Surrogate-model predictions

Ti3AlN (110)/CoGa (110)
functional: ML-r2SCAN+rVV10
work of separation per unit area: 4.19 J/m^2

technetium (10-11)/hafnium silicate (110)
functional: ML-r2SCAN+rVV10
remark: this method failed a lab check: work of separation
work of separation per unit area: 1.56 J/m^2